Surrogate-model predictions for known or invented materials.

With ML-r2SCAN, we obtain for MnIn2O4(111) surface (space group Fd-3m, no. 227) (from the bulk band edges) an EA of 3.31 eV.
Calculations on the (010) surface of ZrW2O8 (space group Pmn21) (from the bulk band edges) with ML-HSE06 yield an EA of 5.30 eV.
With ML-r2SCAN, we obtain for ZrO2(001) surface (space group P21/c, no. 14) (from the bulk band edges) an EA of 3.36 eV.
Calculations on the (001) surface of PbS2 (space group P21/c) (from the bulk band edges) with ML-r2SCAN+rVV10 yield an EA of 3.81 eV.
Calculations on MgCdSe2(10-10) surface (space group P3m1, no. 156) (from the bulk band edges) with ML-r2SCAN+rVV10 yield an EA of 4.35 eV.
Calculations on the (11-20) surface of Hg4ZnO5 (space group R3m) (from the bulk band edges) with ML-r2SCAN yield an EA of 5.85 eV.
With ML-HSE06, we obtain for the (11-2) surface of Tl2Au2Sb2Te6 (space group C2/m) (from the bulk band edges) an EA of 4.27 eV.
Calculations on CAs2O7(100) surface (space group Pa-3, no. 205) (from the bulk band edges) with ML-HSE06 yield an EA of 4.96 eV.
With ML-HSE06, we obtain for RbTlSb2Cl2F6(001) surface (space group P-1, no. 2) (from the bulk band edges) an EA of 2.33 eV.
With ML-r2SCAN, we obtain for Sc2Al3In3N8(010) surface (space group P-1, no. 2) (from the bulk band edges) an EA of 2.88 eV.
With ML-HSE06, we obtain for the (110) surface of ZnGeP2 (space group P-4m2) (from the bulk band edges) an EA of 4.47 eV.
Calculations on Rb2ZnGe(111) surface (space group Cmcm, no. 63) (from the bulk band edges) with ML-r2SCAN yield an EA of 1.57 eV.